Q: What does ML-r2SCAN+rVV10 give for CuBP4S12 [Pba2]?
A: The shear modulus is 12 GPa.

Task: estimate the ML-r2SCAN+rVV10 result for amorphous yttrium-silicon-phosphorus-nitrogen (31 at.% Y, 15 at.% Si, 30 at.% P and 24 at.% N, 2.542 g/cm3) (remark: a learned potential made the glass).
Answer: E 109 GPa

Q: What does ML-r²SCAN give for the RbCu4Hg3P3Cl6 (0001) surface [R3m, No. 160]?
A: The surface energy per unit area is 0.2 J/m^2.

Task: estimate the ML-r2SCAN+rVV10 result for amorphous In72Al16Ga12 oxide (remark: a learned potential made the glass).
Answer: gravimetric density 6.2 g cm⁻³

Q: What does ML-r2SCAN and r2SCAN+rVV10 give for Ba4TeSeS2 [P2/m]?
A: The clamped-ion dielectric permittivity ε(∞) is 4.8.

Q: What does ML-r2SCAN with HSE06 band edges give for Cr on Cu's site in Cu2CdSnSe2S2 [C2] (remark: further charges may be stable)?
A: The charge-state transition level (0/+1) referenced to the VBM is 0.7 eV.

Q: What does ML-r²SCAN give for YPd3Ga2 [P6/mmm, No. 191]?
A: The predicted band gap Eg is 0.0 eV.

Task: estimate the ML model of the study of a defect (r2SCAN, against HSE06's band edges) result for interstitial hydrogen in PrOCl (praseodymium oxide chloride) [P4/nmm, No. 129] (remark: further charges may be stable).
Answer: defect formation enthalpy at mid-gap EF under the growth conditions most favourable to the defect 1.4 eV

Q: What does ML-r²SCAN give for Mg2InPSe2 [P3m1, No. 156]?
A: The ion-clamped dielectric constant (r²SCAN) is 5.7.

Q: What does an ML model of the study of adsorption in HSE06 (starting from r2SCAN+rVV10's structures) give for the Pb3S4 (001) surface [C2/m, No. 12]?
A: The ΔE_ads(CO) at the HSE06 level is 0.0 eV.

Task: estimate the ML-r²SCAN result for the neutral oxygen vacancy in barium tetragermanate-type BaSi4O9 [P321, No. 150] (O-rich).
Answer: ΔEf 6.0 eV

Q: What does ML-r2SCAN+rVV10 give for bilayer TaHfTe3 (remark: this method failed a lab check)?
A: The work of separation W_sep is 0.35 J/m^2.

Task: estimate the ML-r2SCAN with HSE06's shift result for amorphous Nb-Ge-B-O (cation ratio Nb:Ge:B = 64:21:15) (remark: a learned potential made the glass; this method failed a lab check).
Answer: predicted optical band gap Eg from the Tauc plot 4.4 eV

Q: What does ML-r²SCAN give for LaScZn2 [P4/mmm, No. 123]?
A: The ħω_p is 3.9 eV.

Q: What does ML-r2SCAN+rVV10 give for As(01-12)/single-layer phosphorene?
A: The energy per unit area to separate the interface into unrelaxed slabs is 0.4 J/m^2.

Task: estimate the ML-GGA-PBEsol result for Zr3TlO [Cmcm, No. 63].
Answer: resistivity ρ at 300 K 52 μΩ cm

Q: What does ML-r²SCAN give for amorphous Sr-doped SiO2 (21 cation % Sr) (remark: a learned potential made the glass)?
A: The ΔE_form is -3.0 eV per atom.

Task: estimate the ML-r2SCAN with HSE06 band edges result for the TiNi3/O-terminated diamond(100) interface (remark: this method failed a lab check).
Answer: Schottky barrier height for electrons 3.4 eV

Q: What does ML-RPBE give for the Cu4FeSe4 (001) surface [I-42m, No. 121]?
A: The RPBE Ead(OH) is 1.2 eV.

Task: estimate the ML-r²SCAN result for Ca3Zn in contact with a-ZrO2 (remark: a learned potential made the glass; this method failed a lab check).
Answer: effective workfunction Φ_eff 3.5 eV

Q: What does ML-r2SCAN with HSE06 band edges give for a substitutional strontium impurity at the yttrium site in BaY4Si5O17 [P21/m, No. 11] (in the growth that favours it most) (remark: further charges may be stable)?
A: The E_form (EF at midgap) is 0.0 eV.

Task: estimate the ML-r²SCAN result for HgAl2SiSb4 [I-42m].
Answer: predicted band gap Eg 0.9 eV

Q: What does ML-r²SCAN give for MgSc2ZrO6 [R3, No. 146] (temperature: 300)?
A: The average lattice thermal conductivity κL at 300 K without isotope scattering (Boltzmann transport equation, r2SCAN) is 9 W/m-K.

Q: What does ML-r2SCAN with HSE06 band edges give for Mn on Li's site in LiBa2ReN4 [P21/m] (remark: further charges may be stable)?
A: The charge-state transition level (0/+1) referenced to the VBM is 2.6 eV.